La and Y on each other's sites in YLaO3 (Pnma) (charge: 0) was studied in ML-r²SCAN, where its formation energy of a close antisite pair equals 1.03 eV.